{"compound": "a-Al₀.₅₂Si₀.₄₈O₁.₂₉N₀.₃", "method": "ML-r²SCAN+rVV10", "remark": "a learned potential made the glass", "material density [g cm⁻³]": 2.83}
{"compound": "crystalline Zr₃Ir/Al₂O₃", "method": "ML-r²SCAN", "remark": "a learned potential made the glass", "work per unit area to separate the interface without relaxation [J m-2]": 3.80}